## Nb4 O13 Pb3 (space group R3m)
ML-r2SCAN meta-GGA results
remark: without LO-TO splitting
highest Γ-point phonon frequency: 904 cm⁻¹